Estimated by a model fitted to DFT

{"compound": "lead (110)/indium oxide (100) stack", "method": "ML-r2SCAN+rVV10", "remark": "this method failed a lab check: work of separation", "W_sep [J m-2]": 1.8}
{"compound": "YIr2 (110)/iridium (110) stack", "method": "ML-r2SCAN+rVV10", "W_sep [J m-2]": 5.9}
{"compound": "cadmium (0001)/Rb2Se3 (010) stack", "method": "ML-r2SCAN+rVV10", "remark": "this method failed a lab check: work of separation", "W_sep [J m-2]": 0.4}
{"compound": "Bi2TeO6 (010)/yttrium scandate (100) stack", "method": "ML-r2SCAN+rVV10", "W_sep [J m-2]": 1.9}
{"compound": "beryllium telluride (110)/iridium trifluoride (10-14) stack", "method": "ML-r2SCAN+rVV10", "W_sep [J m-2]": 2.3}
{"compound": "Mo5Ge3 (100)/lanthanum borate (101) stack", "method": "ML-r2SCAN+rVV10", "remark": "this method failed a lab check: work of separation", "W_sep [J m-2]": 1.2}
{"compound": "Nb6C5 (11-1)/calcium dialuminate (100) stack", "method": "ML-r2SCAN+rVV10", "remark": "this method failed a lab check: work of separation", "W_sep [J m-2]": 1.6}
{"compound": "NbPd3 (001)/TaNi2 (112) stack", "method": "ML-r2SCAN+rVV10", "W_sep [J m-2]": 4.6}
{"compound": "manganese antimonide (10-10)/cobalt sulfarsenide (010) stack", "method": "ML-r2SCAN+rVV10", "remark": "this method failed a lab check: work of separation", "W_sep [J m-2]": 1.2}
{"compound": "Co2Al9 (011)/cobalt aluminide (100) stack", "method": "ML-r2SCAN+rVV10", "W_sep [J m-2]": 5.7}
{"compound": "Pm-3m LaCd(111) on P-3m1 MgO2H2(0001)", "method": "ML-r2SCAN+rVV10", "remark": "this method failed a lab check: work of separation", "W_sep [J m-2]": 1}
{"compound": "Si-ended caesium chloride-type ruthenium monosilicide (111)/vanadium (110) interface", "method": "ML-r2SCAN+rVV10", "remark": "this method has passed no lab check, and failed one on pairs that react", "W_sep [J m-2]": 4.5}
{"compound": "gold (111)/Lu2WO6 (100) stack", "method": "ML-r2SCAN+rVV10", "remark": "this method failed a lab check: work of separation", "W_sep [J m-2]": 0.7}
{"compound": "Fe(110) on VB(101) (CrB structure)", "method": "ML-r2SCAN+rVV10", "remark": "this method has passed no lab check, and failed one on pairs that react", "W_sep [J m-2]": 4.9}
{"compound": "CuAl (001)/PtGeSe (010) stack", "method": "ML-r2SCAN+rVV10", "remark": "this method failed a lab check: work of separation", "W_sep [J m-2]": 1.4}
{"compound": "Fm-3m Fe3Al(100) on Pnma PtGe(001)", "method": "ML-r2SCAN+rVV10", "W_sep [J m-2]": 3.4}
{"compound": "Zn3Mo2O9 (101)/calcium oxide (100) stack", "method": "ML-r2SCAN+rVV10", "W_sep [J m-2]": 0.7}
{"compound": "P63/mmc Ti2GaC(0001) on Fm-3m BaO(100)", "method": "ML-r2SCAN+rVV10", "remark": "this method failed a lab check: work of separation", "W_sep [J m-2]": 1.5}
{"compound": "Im-3m Li(100) on Cmcm Fe3Al2Si4(010)", "method": "ML-r2SCAN+rVV10", "W_sep [J m-2]": 2.2}
{"compound": "Cmcm CrB(111) on P4/mmm SrNb4O6(001)", "method": "ML-r2SCAN+rVV10", "W_sep [J m-2]": 1.6}
{"compound": "Hf(0001) on ZnF2(100) (rutile structure)", "method": "ML-r2SCAN+rVV10", "remark": "this method has passed no lab check, and failed one on pairs that react", "W_sep [J m-2]": 2.9}
{"compound": "neodymium orthoborate (011)/manganese(II) fluoride (101) stack", "method": "ML-r2SCAN+rVV10", "W_sep [J m-2]": 1}
{"compound": "yttrium antimonide (100)/iron platinum (001) stack", "method": "ML-r2SCAN+rVV10", "W_sep [J m-2]": 2.7}
{"compound": "Zr5Te4 (100)/chromium tetraboride (100) stack", "method": "ML-r2SCAN+rVV10", "W_sep [J m-2]": 1.9}
{"compound": "lanthanum monotelluride (100)/thorium monotelluride (110) stack", "method": "ML-r2SCAN+rVV10", "W_sep [J m-2]": 0.9}
{"compound": "yttrium monoselenide (100)/InGaP2 (112) [zincblende (110)] stack", "method": "ML-r2SCAN+rVV10", "remark": "this method failed a lab check: work of separation", "W_sep [J m-2]": 1.2}
{"compound": "niobium-tin (110)/sodium bromide (110) stack", "method": "ML-r2SCAN+rVV10", "remark": "this method failed a lab check: work of separation", "W_sep [J m-2]": 0.7}
{"compound": "magnesium diboride (10-10)/NbGa3 (101) stack", "method": "ML-r2SCAN+rVV10", "W_sep [J m-2]": 3.4}
{"compound": "Sr-ended cubic perovskite-type SrVO3 (001)/potassium (110) interface", "method": "ML-r2SCAN+rVV10", "remark": "this method has passed no lab check, and failed one on pairs that react", "W_sep [J m-2]": 0.3}
{"compound": "Sb(0001) on InTaO4(010) (wolframite structure)", "method": "ML-r2SCAN+rVV10", "remark": "this method failed a lab check: a work of adhesion's change between two substrates", "W_sep [J m-2]": 0.5}
{"compound": "β-NaFeO2-type lithium gallate (010)/CuAu (101) interface", "method": "ML-r2SCAN+rVV10", "remark": "this method failed a lab check: a work of adhesion's change between two substrates", "W_sep [J m-2]": 1.1}
{"compound": "beryllium (0001)/YCuS2 (100) stack", "method": "ML-r2SCAN+rVV10", "remark": "this method failed a lab check: work of separation", "W_sep [J m-2]": 1}